Values estimated by a neural network (not simulated directly)

At the ML model of the study of a defect (r2SCAN, against HSE06's band edges) level, Mn_O in high-temperature BaSiO3 (remark: further charges may be stable) shows a ΔE_f of the defect at midgap under optimal growth conditions for its formation of 2.24 eV.
At the ML-r²SCAN level, (Eu,Tm)O_x-inserted amorphous SiO2/HfO2 (inserted cations: 50% Eu, 50% Tm) (remark: a learned potential made the glass; this method failed a lab check; the HfO2 is largely crystalline) shows a threshold-voltage change (ΔV_TH) of -0.353 V.